Datasheet — lithium monoboride
ML-estimated hardness ........ 595 HV
Datasheet — EuErIn6AgO12
ML-estimated hardness ........ 721 HV
Datasheet — Fe3 H3 S6 Se6 Y4
ML-estimated hardness ........ 127 HV
Datasheet — Fe0.225Ba0.025Mn0.25Cd0.25In0.17PSe3
ML-estimated hardness ........ 237 HV